Mo₃Al₂O₅F₅ (space group R32) by ML-HSE => estimated VBM–CBM gap 3.55 eV
SnMgNa₂GeTe₄ (space group R3m) by ML-HSEsol => estimated VBM–CBM gap 0.99 eV
Ca4Y2WO8F4 (space group P-1) by ML-HSE => estimated VBM–CBM gap 4.84 eV
Gd2TlCo3O9 (space group P3) by ML-HSE => estimated VBM–CBM gap 2.50 eV
Ra₇MnB₆O₁₈ (space group R3̄) by ML-HSE => estimated VBM–CBM gap 2.99 eV
Fe₃Cd₄MgCs₃Te₁₁ (space group Pmn2₁) by ML-HSE => estimated VBM–CBM gap 1.50 eV
CaHg₃Rb₃Cl₈ (space group R3̄m) by ML-HSE => estimated VBM–CBM gap 0.14 eV
ZnS₂O₆Cl₂ (space group Cm) by ML-HSE => estimated VBM–CBM gap 6.10 eV
Co₂TaMg₃As₆O₂₄ (space group P1) by ML-HSE => estimated VBM–CBM gap 1.92 eV
Na10RaSc8TiS20 (space group P2/m) by ML-GW (G0W0@r2SCAN) => estimated VBM–CBM gap 2.20 eV
SnTi₇Fe₈O₂₄ (space group I4/m) by ML-HSE => estimated VBM–CBM gap 1.86 eV
CdRuS₂O₈ (space group P3̄) by ML-HSE => estimated VBM–CBM gap 3.46 eV
Zr₂Rb₅F₁₃ (space group C2/m) by ML-HSE => estimated VBM–CBM gap 8.38 eV
Sr₅Ge₂P₆ (space group Pbam) by ML-G0W0 with spin-orbit coupling => estimated VBM–CBM gap 0.79 eV
CuAl₂O₄H (space group Cm) by ML-HSE => estimated VBM–CBM gap 3.86 eV
Si₃CO₄ (space group Cmcm) by ML-HSE => estimated VBM–CBM gap 6.28 eV
Zn₃HgSi₄As₈ (space group P4̄) by ML-HSE => estimated VBM–CBM gap 1.64 eV
MgYTlCl₆ (space group R3c) by ML-HSE => estimated VBM–CBM gap 5.48 eV
PaNpCsTe₅ (space group Pmma) by ML-HSE => estimated VBM–CBM gap 0.11 eV
Na3MoN3 (space group Cc) by ML-HSE => estimated VBM–CBM gap 2.55 eV
ZnSr₂SbP (space group Cm) by ML-HSE => estimated VBM–CBM gap 0.86 eV
V₃NaO₇ (space group Pnma) by ML-HSE => estimated VBM–CBM gap 2.66 eV
Si₇F₅N₃O₆ (space group P1̄) by ML-HSE => estimated VBM–CBM gap 5.55 eV
Ru₁₇PbSe₃₆ (space group P6̄m2) by ML-HSE => estimated VBM–CBM gap 0.00 eV
Ga₂CdO₄ (space group Fd3̄m) by ML-HSE => estimated VBM–CBM gap 3.41 eV
Pd₂CuF₆ (space group P4₂/mnm) by ML-HSE => estimated VBM–CBM gap 3.07 eV
ThY₃O₆ (space group P2₁/m) by ML-HSE => estimated VBM–CBM gap 0.44 eV
Ti₂Hg₂BaSe₇ (space group R32) by ML-HSE => estimated VBM–CBM gap 1.59 eV
CuHf₂KSe₃S₂ (space group Cmcm) by ML-G0W0 with spin-orbit coupling => estimated VBM–CBM gap 1.49 eV
Ni₃YO₆ (space group C2/c) by ML-HSE => estimated VBM–CBM gap 2.03 eV
ReAuN3F7 (space group Pca21) by ML-DD-r2SCANH with spin-orbit coupling => estimated VBM–CBM gap 5.42 eV
NbNd₃O₇ (space group P1) by ML-HSE (remark: 4f levels left out) => estimated VBM–CBM gap 4.59 eV